According to ML-DFT-r2SCAN, RbSb (P2_12_12_1, #19) (T = 300 K) has a lattice thermal conductivity along [001] of 0.37 W/(m·K). According to ML-DFT-r2SCAN, LaTaMn4 (P6_3/mmc, #194) has a cell volume per atom of 17.9 Å3/atom. According to ML-DFT-r2SCAN, K5Cd2Tl11 (Amm2, #38) has a formation energy E_f calculated with spin–orbit coupling (SOC) of -0.20 eV atom⁻¹. At the ML-DFT-r2SCAN level, Y2Co17 (P63/mmc) shows a mean phonon frequency of 183 cm-1.